# Neural-network predictions for real and hypothetical materials (not simulated directly)

| Formula | Space group | Theory | CBM effective mass [mₑ] |
|---|---|---|---|
| SrNi<sub>2</sub>TeO<sub>6</sub> | R3, no. 146 | ML-r2SCAN+U | 0.44 |